Estimates for ideal, clean interfaces

[estimated r²SCAN+rVV10] YH₂(111) (Fm-3m) with a La(0001) (P6₃/mmc) overlayer: work of separation = 1.75 J/m2
[estimated r²SCAN+rVV10] Cmc21 MoP2(010) on Fm-3m PmPo(100): work of separation = 1.38 J/m2
[estimated r²SCAN+rVV10] film of Co(0001) on C(0001) (graphite type) (remark: this method failed its lab check): work of separation = 0.3 J/m2
[estimated r²SCAN+rVV10] ZrSiSe(001) (P4/nmm) with a Fe₂B(001) (I4/mcm) overlayer: work of separation = 1.57 J/m2
[estimated r²SCAN+rVV10] AlF₃(11-20) (R-3c) with a V₃Sb(110) (Pm-3n) overlayer (remark: this method failed a lab check: work of separation): work of separation = 1.19 J/m2
[estimated r²SCAN+rVV10] Pm-3m MgAg(111) on P-3m1 ZrS2(0001) (remark: this method failed a lab check: work of separation): work of separation = 1.11 J/m2
[estimated r²SCAN+rVV10] Bi₂GeTe₄(0001) (R-3m) with a TaMoN(001) (P4/nmm) overlayer (remark: this method failed a lab check: work of separation): work of separation = 0.74 J/m2
[estimated r²SCAN+rVV10] P63/mmc V2GaC(0001) on P42/mnm TaO2(100): work of separation = 3.74 J/m2
[estimated r²SCAN+rVV10] film of Y(0001) on FeSi-type CoSi(001) (remark: this method has passed no lab check, and failed one on pairs that react): work of separation = 3.72 J/m2
[estimated r²SCAN+rVV10] ZnS(0001)A (P6₃mc) with a Mo(111) (Im-3m) overlayer (remark: this method failed a lab check: work of separation): work of separation = 2.24 J/m2
[estimated r²SCAN+rVV10] Fdd2 Sr3As4(110) on Pnma Mg2SiO4(101): work of separation = 1.43 J/m2
[estimated r²SCAN+rVV10] Fddd RuAl2(111) on Pnma GdScO3(110): work of separation = 1.6 J/m2
[estimated r²SCAN+rVV10] IrO₂(100) (P4₂/mnm) with a TaTe₄(100) (P4/mcc) overlayer: work of separation = 0.84 J/m2
[estimated r²SCAN+rVV10] MgBr₂(0001) (P-3m1) with a WSi₂(001) (I4/mmm) overlayer (remark: this method failed a lab check: work of separation): work of separation = 0.28 J/m2
[estimated r²SCAN+rVV10] Al(100) (Fm-3m) with a VB₂(10-12) (P6/mmm) overlayer: work of separation = 3.21 J/m2
[estimated r²SCAN+rVV10] Pm-3m TmAu(100) on I41/a CaMoO4(112) (remark: this method failed a lab check: work of separation): work of separation = 1.98 J/m2